# Surrogate-model predictions for materials that may not exist (not simulated directly)

Calculations on a-Ge₅₂Te₄₁Si₇ with ML-r2SCAN with HSE06's shift (remark: a learned potential made the glass; this method failed a lab check) yield a predicted Tauc optical gap of 0.41 eV.
Calculations on ordered ScSb₀.₅As₀.₅(10-14) surface [R-3m] with ML-r2SCAN yield a WF of 4.27 eV.
With ML-r2SCAN, we obtain for FeZn₅O(011) surface [Immm] a WF of 4.31 eV.
With ML-r2SCAN, we obtain for TiB2 on 4H-SiC(000-1) a γ_int of 1.50 J m-2.
Calculations on Sc₃AgBi₄S₅ [I-43m] with ML-r2SCAN+rVV10 yield a predicted bandgap of 0.00 eV.
Calculations on a neutral I vacancy in Rb2NaAu3I8 [C2/c] (I-rich) with ML-r2SCAN+rVV10 yield an E_form of 0.98 eV.
Calculations on Fr₂LaAgBr₆ [Fm-3m] with ML-r2SCAN+rVV10 yield a shear elastic modulus of 9.3 GPa.
With ML-r2SCAN, we obtain for CaPd₂As₂(111) surface [Pccn] a ΔE_O* (r2SCAN) of -0.09 eV.
With ML-r2SCAN+rVV10, we obtain for rhodium monotelluride (10-10) on top of lead telluride (110), coincidence cell 2 (remark: this method failed a lab check) an interface separation energy of 0.56 J m-2.
With ML-r2SCAN, we obtain for the (Ga_Ni + Ni_Ga) defect complex in NiGa₃O₃ [P321] (charge: 0) a ΔE for site exchange of a nearby atom pair of 1.67 eV.
Calculations on Sr₂MgAg₄Sc₃ [P-4m2] with ML-r2SCAN yield a shear elastic modulus of 14.4 GPa.
Calculations on GaPb on an a-HfO₂ substrate with ML-r2SCAN (remark: a learned potential made the glass) yield a W_sep (unrelaxed) of 0.35 J m-2.